Estimates for ideal, clean interfaces

{"compound": "F-43m BAs(111)A on Fd-3m Si(111)", "method": "ML-predicted r²SCAN+rVV10", "work of separation W_sep [J/m2]": 2.49}
{"compound": "P-31c Ti6O(0001) on I4/mcm Nb5Ge3(110)", "method": "ML-predicted r²SCAN+rVV10", "work of separation W_sep [J/m2]": 4.43}
{"compound": "fcc Rh(100) deposited on hexagonal TiB2(10-12)", "method": "ML-predicted r²SCAN+rVV10", "work of separation W_sep [J/m2]": 5.59}
{"compound": "P4/mmm NbIr(101) on I4/mcm TiSb2(110)", "method": "ML-predicted r²SCAN+rVV10", "work of separation W_sep [J/m2]": 3.04}
{"compound": "Pm-3m CsAu(110) on Pbcn AlTaO4(001)", "method": "ML-predicted r²SCAN+rVV10", "work of separation W_sep [J/m2]": 0.52}
{"compound": "P4/mbm V3B2(100) on I4/mcm TiSb2(110)", "method": "ML-predicted r²SCAN+rVV10", "work of separation W_sep [J/m2]": 3.4}
{"compound": "Sn(100)/ζ-Fe2N-structured V2C(111) interface", "method": "ML-predicted r²SCAN+rVV10", "remark": "this method has passed no lab check, and failed one on pairs that react", "work of separation W_sep [J/m2]": 2.48}
{"compound": "orthorhombic PtF4(110) deposited on tetragonal SrMoO4(101)", "method": "ML-predicted r²SCAN+rVV10", "work of separation W_sep [J/m2]": 0.81}
{"compound": "orthorhombic PdGe(101) deposited on cubic C(100)", "method": "ML-predicted r²SCAN+rVV10", "remark": "this method failed a lab check: work of separation", "work of separation W_sep [J/m2]": 3.04}
{"compound": "P42/mnm ZnF2(110) on F-43m YNiSb(110)", "method": "ML-predicted r²SCAN+rVV10", "work of separation W_sep [J/m2]": 1.15}
{"compound": "tetragonal Sn(110) deposited on monoclinic LaNbO4(110)", "method": "ML-predicted r²SCAN+rVV10", "remark": "this method failed a lab check: work of separation", "work of separation W_sep [J/m2]": 0.55}
{"compound": "orthorhombic NbB(010) deposited on monoclinic Pt3Si(10-1)", "method": "ML-predicted r²SCAN+rVV10", "work of separation W_sep [J/m2]": 4.89}
{"compound": "body-centered tetragonal In(001) deposited on orthorhombic GeS(100)", "method": "ML-predicted r²SCAN+rVV10", "remark": "this method failed a lab check: work of separation", "work of separation W_sep [J/m2]": 0.46}
{"compound": "cubic RuAl(100) deposited on monoclinic MnPS3(001)", "method": "ML-predicted r²SCAN+rVV10", "remark": "this method failed a lab check: work of separation", "work of separation W_sep [J/m2]": 2.85}
{"compound": "α-Pa(110) deposited on cubic ZnS(110)", "method": "ML-predicted r²SCAN+rVV10", "remark": "this method failed a lab check: work of separation", "work of separation W_sep [J/m2]": 2.09}
{"compound": "Pm-3m PrHg(110) on Fm-3m Mg2Ge(110)", "method": "ML-predicted r²SCAN+rVV10", "remark": "this method failed a lab check: work of separation", "work of separation W_sep [J/m2]": 1.55}
{"compound": "hcp Os(0001) deposited on thortveitite-type In2Si2O7(110)", "method": "ML-predicted r²SCAN+rVV10", "remark": "this method failed a lab check: work of separation", "work of separation W_sep [J/m2]": 1.79}
{"compound": "orthorhombic SrSn(111) deposited on fcc Pt(100)", "method": "ML-predicted r²SCAN+rVV10", "work of separation W_sep [J/m2]": 3.27}
{"compound": "hexagonal Ru(0001) deposited on cubic CoSi(111)", "method": "ML-predicted r²SCAN+rVV10", "work of separation W_sep [J/m2]": 4.37}
{"compound": "P-3m1 Hf2N2S(0001) on I4122 CdAs2(100)", "method": "ML-predicted r²SCAN+rVV10", "work of separation W_sep [J/m2]": 0.62}
{"compound": "cubic Ge(110) deposited on monoclinic Ga2O3(100)", "method": "ML-predicted r²SCAN+rVV10", "work of separation W_sep [J/m2]": 0.46}
{"compound": "cubic Co2MnSi(110) deposited on rhombohedral RbSmO2(10-14)", "method": "ML-predicted r²SCAN+rVV10", "remark": "this method failed a lab check: work of separation", "work of separation W_sep [J/m2]": 1.03}
{"compound": "cubic ZrMo2(100) deposited on hexagonal GaN(10-10)", "method": "ML-predicted r²SCAN+rVV10", "remark": "this method failed a lab check: work of separation", "work of separation W_sep [J/m2]": 3.21}
{"compound": "triclinic Nb2Se9(001) deposited on cubic MgS(100)", "method": "ML-predicted r²SCAN+rVV10", "work of separation W_sep [J/m2]": 0.24}